Estimates for ideal, clean interfaces

* Sr2TiO4(001) on top of GaSb(100): ML-r²SCAN+rVV10 interface separation energy 0.79 J m⁻²
* HfIr3(111) on top of Pt(100): ML-r²SCAN+rVV10 interface separation energy 5.01 J m⁻²
* Pm-3m LaMg(100) on P-3m1 La2O2S(01-11): ML-r²SCAN+rVV10 (remark: this method failed a lab check: work of separation) interface separation energy 1.19 J m⁻²
* R-3m PtTe(0001) on P213 PtAl(100): ML-r²SCAN+rVV10 interface separation energy 1.25 J m⁻²
* Mo3B2(100) on top of Co2FeAl(110): ML-r²SCAN+rVV10 interface separation energy 4.46 J m⁻²
* Pb(100) on top of ThRh3(111): ML-r²SCAN+rVV10 interface separation energy 2.59 J m⁻²
* Co2B(110) on top of AgScSe2(10-12): ML-r²SCAN+rVV10 (remark: this method failed a lab check: work of separation) interface separation energy 2.22 J m⁻²
* SrRuO3(100) on top of FePt(001): ML-r²SCAN+rVV10 interface separation energy 2.51 J m⁻²
* P6/mmm NdGa2(10-12) on Pm-3m RuAl(100): ML-r²SCAN+rVV10 interface separation energy 4.68 J m⁻²
* LaPd3(111) on top of 4H SiC(0001)A: ML-r²SCAN+rVV10 (remark: this method failed a lab check: work of separation) interface separation energy 4.07 J m⁻²
* Y(0001) on TiSi2(010) (C54 structure): ML-r²SCAN+rVV10 (remark: this method has passed no lab check, and failed one on pairs that react) work of interfacial separation per unit area 3.02 J m⁻²
* P-3m1 PtSe2(0001) on P63/mcm Hf5Ge3(10-10): ML-r²SCAN+rVV10 interface separation energy 2.28 J m⁻²
* Pm-3m TmAu(111) on Cmcm TaB(001): ML-r²SCAN+rVV10 interface separation energy 3.17 J m⁻²
* YGe3(001) on top of Ti(0001): ML-r²SCAN+rVV10 interface separation energy 3.36 J m⁻²
* Pa(110) on top of Y2C3(100): ML-r²SCAN+rVV10 interface separation energy 3.46 J m⁻²
* Rh(100) on top of CaF2(111): ML-r²SCAN+rVV10 (remark: this method failed a lab check: work of separation) interface separation energy 0.54 J m⁻²
* Ta2C(01-11) on top of BaBr2(001): ML-r²SCAN+rVV10 (remark: this method failed a lab check: work of separation) interface separation energy 0.71 J m⁻²
* Pt(111) on top of Th(100): ML-r²SCAN+rVV10 interface separation energy 5.13 J m⁻²
* Au(111)/Si-terminated W5Si3-structured W5Si3(110): ML-r²SCAN+rVV10 (remark: this method has passed no lab check, and failed one on pairs that react) work of interfacial separation per unit area 2.28 J m⁻²
* NbIr(110) on top of CaGa2As2(10-14): ML-r²SCAN+rVV10 (remark: this method failed a lab check: work of separation) interface separation energy 2.28 J m⁻²
* V(110) on top of CuInSe2(101): ML-r²SCAN+rVV10 (remark: this method failed a lab check: work of separation) interface separation energy 2.73 J m⁻²
* Gd2BiO2(001) on top of Nb6C5(021): ML-r²SCAN+rVV10 interface separation energy 2.76 J m⁻²
* Ca(111) on PdCoO2(01−12) (delafossite structure): ML-r²SCAN+rVV10 (remark: this method has passed no lab check, and failed one on pairs that react) work of interfacial separation per unit area 2.64 J m⁻²
* Ni3N(0001) on top of Ta2N(0001): ML-r²SCAN+rVV10 interface separation energy 6.13 J m⁻²
* CoSn2(101) on top of hexagonal C(0001): ML-r²SCAN+rVV10 interface separation energy 0.3 J m⁻²
* MoB(001) on top of tetragonal BaTiO3(100): ML-r²SCAN+rVV10 (remark: this method failed a lab check: work of separation) interface separation energy 1.62 J m⁻²
* Ag(001) on TiC(110) (rock salt structure): ML-r²SCAN+rVV10 (remark: this method has passed no lab check, and failed one on pairs that react) work of interfacial separation per unit area 2.35 J m⁻²
* Cmcm ZrGe2(010) on I4/mmm La2BiO2(101): ML-r²SCAN+rVV10 interface separation energy 1.78 J m⁻²
* TiAl(001) on top of GaGeTe(0001): ML-r²SCAN+rVV10 (remark: this method failed a lab check: work of separation) interface separation energy 1.93 J m⁻²
* CoGa(110) on top of As2Te3(001): ML-r²SCAN+rVV10 (remark: this method failed a lab check: work of separation) interface separation energy 1.36 J m⁻²
* PaAs(100) on top of MgO(100): ML-r²SCAN+rVV10 (remark: this method failed a lab check: work of separation) interface separation energy 0.84 J m⁻²
* CuPN2(101) on top of MgO(100): ML-r²SCAN+rVV10 interface separation energy 1.1 J m⁻²